tetragonal C18H16N6(101) (I-4m2) by an ML model of the study of adsorption in HSE06 (starting from r2SCAN's structures) => energy of sulfur adsorption with the Heyd–Scuseria–Ernzerhof (HSE06) functional 0.42 eV
P2Ti2O9–single-layer MoSe2 interface by ML-r2SCAN with hybrid band edges (remark: a learned potential made the glass; this method failed a lab check) => conduction band discontinuity (P2Ti2O9 minus MoSe2) 0.21 eV
trigonal Sc3MgO (P-3m1) by ML-DFT-r2SCAN => E_form -1.26 eV per atom
amorphous Hf70Ti24La6 oxide by ML-r2SCAN+rVV10 (remark: a learned potential made the glass) => formation energy per atom -3.65 eV per atom